| crystal | symmetry | functional | spin splitting ΔE$_{VB}$ [meV] |
|---|---|---|---|
| Rb4IBr3 | P2 | ML-r²SCAN + spin-orbit coupling | 0.0 |
| rhombohedral GaPSe$_3$ | R3m | ML-r²SCAN + spin-orbit coupling | 26.8 |